Wherever a method is named below, the value is a machine-learned estimate of what it would give, not a calculation or measurement. Some random noise has been added.

For the segregation energy per dopant atom for the Al0.6Nd0.4O1.5/silicon(001) interface with Cu at an interstitial site (remark: an idealized interface; a learned potential made the glass), the estimated r2SCAN value is 0.17 eV.
The short answer is that the estimated r2SCAN best-site segregation energy for P occupying one Si site located at the SiGe(001)/Pd3Sn boundary (remark: an idealized interface) is about -0.83 eV.
Next is Mg-terminated cubic perovskite-structured potassium magnesium fluoride (001) coated with nickel(001), with C at an areal density of 11.5 nm^-2 at the boundary (remark: not checked against measurements), where estimated r2SCAN puts the relaxed separation work at 0.4 J/m2.
Estimated HSE06 | a complex of substitutional Ga and substitutional Te in elemental silicon | association energy (neutral defects, positive means attraction) | about 2.0 eV
For the work of separation after relaxation for the molybdenum(110)/TaN-terminated ε-Fe2N-structured ditantalum nitride (10-11) interface with 9.9 H atoms per square nanometre (remark: not checked against measurements), the estimated r2SCAN value is 2.1 J/m2.
Checked the estimated HSE06 Eb (neutral defects, positive = bound) for a complex of an As-for-S substitution and an interstitial N atom in 2H-MoS2 and got 1.05 eV.
Density functional theory with estimated HSE06 puts the association energy (positive = bound) for neutral defects for Si incorporated on the Te sublattice next to an interstitial Nb atom in ZnTe at about 3.3 eV.
Estimated pairing energy (> 0 is attractive) for neutral pair from neutral constituents for the Be-Cr pair (Be_Ge–Cr_i) in Ge (estimated HSE06): 2.0 eV.
Estimated minimum segregation energy (interface minus semiconductor interior, at the most favourable site) for an interface between beryllium and silicon(110) containing one Hf atom in an interstitial position (remark: an idealized interface) (estimated r2SCAN): about -2.26 eV.
For the segregation energy (dopant energy at the best interface site minus that inside the semiconductor) of one Al atom in place of a host Si atom at the interface of strontium monosilicide (relaxed from COD 1538529) on silicon(110) (remark: an idealized interface), estimated r2SCAN yields -1.5 eV.
Note on one C atom in an interstitial position at the interface between Hf0.5Zr0.5O1.45N0.36 and silicon(001) (remark: an idealized interface; a learned potential made the glass): segregation energy (minimum dopant energy over interface sites minus its energy within the semiconductor) with estimated r2SCAN is about -1.41 eV.
Based on estimated HSE06, the total association energy (energy released when the vacancy and all dopants come together, all species neutral) for the dopant-decorated vacancy P3BV in diamond-cubic germanium (Fd$\bar{3}$m) is estimated at about 4.4 eV.
For the Sr_Ge–F_Si pair in zinc blende Si₀.₅Ge₀.₅ (ordered alloy structure), we find the estimated HSE06 association energy (isolated defects minus complex) for neutral pair from neutral constituents to be 4.2 eV.
The predicted work of separation for silver(111)/ζ-Fe2N-structured ditungsten carbide (101) with 1/2 ML of Mn between film and substrate (remark: not checked against measurements), using estimated r2SCAN, is 2.3 J/m2.
